A machine-learned model estimated all of the following values to approximate the stated functional; they are not calculations or measurements. Some random noise has been added.

The table lists the estimated HSE06 binding energy (positive if they attract) (between neutral defects) for a B–Li defect pair (B$_\text{Si}$–Li$_\text{i}$) in zinc-blende SiGe (F$\bar{4}$3m, No. 216, alloy in an ordered configuration) as 0.7 eV.
In the case of P on Ge's site next to interstitial S in zinc-blende SiGe (F-43m, an ordered alloy), the E_bind for neutral defects (positive means attraction) from estimated HSE06 is 0.9 eV.
Next is the Ru interstitial attached to a vacancy decorated with four Mg on adjacent substitutional sites in diamond cubic Si, where estimated HSE06 puts the interstitial detachment energy (cost of moving the added interstitial far from the cluster, all species neutral) at about 2.9 eV.
Method: estimated HSE06; property: Eb (neutral defects, isolated defects minus complex); structure: a Pt interstitial defect neighboring a C interstitial defect in zinc blende SiGe (an ordered alloy); value: 1.08 eV.
Evaluating the total cluster binding energy for a vacancy with one Te and three As on neighbouring lattice sites in Si-I (remark: all defects neutral) with estimated HSE06 gives 8.3 eV.
Based on estimated HSE06, the E_bind (positive = bound) for neutral pair from neutral constituents for a Sc interstitial paired with a Ba-for-Ge substitution (Sc_i–Ba_Ge) in zinc-blende Si0.5Ge0.5 (alloy in an ordered configuration) is estimated at about 3.2 eV.
Here the total binding energy (neutral cluster relative to all its separate neutral parts, positive if bound) for a dopant-vacancy complex of composition Zn2P2V in diamond-cubic Ge is given by estimated HSE06 as 4.98 eV.
The estimated HSE06 E_bind for neutral pair from neutral constituents (positive = bound) for interstitial Ag next to interstitial Co in diamond-cubic Ge (Fd-3m) is 0.48 eV.
The estimated HSE06 data give the binding energy (neutral pair from neutral constituents, energy released on pairing) for a pair made of F substituting for Si and the Sc interstitial in zinc-blende Si0.5Ge0.5 (ordered alloy structure) as 2.8 eV.
For the binding energy Eb for neutral pair from neutral constituents (> 0 is attractive) for the Co_i–Zn_Ge center in α-germanium, the estimated HSE06 value is 0.9 eV.
